Learned estimates of DFT results for materials that may not exist:

When Ca3Ni2In3 (R32) is calculated with ML-r2SCAN, the interband ε2 (0.5 eV) is 76.